Estimated by a model fitted to DFT

With estimated HSE06 hybrid DFT, we obtain for the Cuᵢ–Hᵢ pair in HfZrO₄ (Pc, No. 7) (ordered alloy structure) a binding energy of the complex (E_F at the CBM, energy released on pairing) of 0.41 eV.
With ML-predicted HSE06 hybrid DFT, we obtain for the N_C–Cuᵢ pair in 3C-SiC a binding energy of the complex (N_C• + Cuᵢ′ -> (N_C-Cuᵢ)×, energy released on pairing) of 0.96 eV.